* ScZrNiZn [F-43m, #216]: ML-r2SCAN shear modulus of elasticity 45.3 GPa
* Sc6PdTe2(010) slab [Cm, #8]: ML-r2SCAN E_surf 0.97 J/m2